Surrogate-model predictions (not simulated directly)

- Sr2TaO3N (Immm): ML-r2SCAN+U shifted to the HSE06 gap onset of direct absorption at 10 per μm 3.07 eV
- Mn3O2F6 (P-1): ML-r2SCAN+U+rVV10 highest plasma frequency 0.98 eV
- MgTi2Fe2GeO9 (R3): ML-r2SCAN+U magnetisation 0.009 T
- Na2Mg3Pb2 (P21/m): ML-r2SCAN plasmonic quality −ε1/ε2 at 633 nm 0.01
- MoW3Se3S5 (P-6m2): ML-r2SCAN+rVV10 and r2SCAN strongest infrared line's intensity 67 km/mol
- TmLiSe2 (P212121): ML-r2SCAN ionic permittivity 10.5
- Sr3Cu6SiGe2 (P4/mmm): ML-r2SCAN magnetisation 0.023 T
- ReBRh9W4 (Pm): ML-r2SCAN cohesive energy with spin-orbit coupling 6.37 eV/atom
- GaCrAs2 (P-3m1): ML-r2SCAN elastic constant (C44) 45.8 GPa
- TiV5N4(100) surface (C2/m): ML-r2SCAN tensile surface stress averaged over directions 2.47 N/m
- Ag2Rh4ZnGa (P4/mmm): ML-r2SCAN permittivity at 633 nm (ε2) 16.1
- K2O (Fm-3m): ML-r2SCAN+rVV10 and r2SCAN electron polaron mass 0.65 m_e